HfTa2B3 in Im-3m
functional: ML-r2SCAN, quasi-harmonic to first order
mean linear thermal expansion coefficient at 300 K from r2SCAN: 5.1 ×10⁻⁶ K⁻¹

Mg7Sc8Al3InGa21 in P2
functional: ML-r2SCAN, quasi-harmonic to first order
mean linear thermal expansion coefficient at 300 K from r2SCAN: 16.4 ×10⁻⁶ K⁻¹

La2SiGePt6 in P6mm
functional: ML-r2SCAN, quasi-harmonic to first order
mean linear thermal expansion coefficient at 300 K from r2SCAN: 10.0 ×10⁻⁶ K⁻¹

Ho2Mo2C3 in C2/m
functional: ML-r2SCAN, quasi-harmonic to first order
mean linear thermal expansion coefficient at 300 K from r2SCAN: 5.7 ×10⁻⁶ K⁻¹

orthorhombic Mg3Sr2O5 in #47
functional: ML-DFT (r2SCAN)
average linear thermal expansion coefficient at 300 K: 12.8 ×10⁻⁶ K⁻¹

LiMg30IrV16O72 in P3
functional: ML-r2SCAN, quasi-harmonic to first order
mean linear thermal expansion coefficient at 300 K from r2SCAN: 8.8 ×10⁻⁶ K⁻¹

orthorhombic Ta2CoCaN4 in #63
functional: ML-DFT (r2SCAN)
average linear thermal expansion coefficient at 300 K: 7.3 ×10⁻⁶ K⁻¹

cubic YbB12 in #225
functional: ML-DFT (r2SCAN)
average linear thermal expansion coefficient at 300 K: 4.2 ×10⁻⁶ K⁻¹

triclinic LaB2O4Br in #2
functional: ML-r2SCAN, quasi-harmonic to first order
mean linear thermal expansion coefficient at 300 K from r2SCAN: 11.1 ×10⁻⁶ K⁻¹

rhombohedral HfYAs2 in #166
functional: ML-r2SCAN, quasi-harmonic to first order
mean linear thermal expansion coefficient at 300 K from r2SCAN: 9.6 ×10⁻⁶ K⁻¹

triclinic YbMgSe3 in #2
functional: ML-r2SCAN, quasi-harmonic to first order
mean linear thermal expansion coefficient at 300 K from r2SCAN: 14.6 ×10⁻⁶ K⁻¹

trigonal Ag2Cu2Ti2O9 in #165
functional: ML-r2SCAN, quasi-harmonic to first order
mean linear thermal expansion coefficient at 300 K from r2SCAN: 9.2 ×10⁻⁶ K⁻¹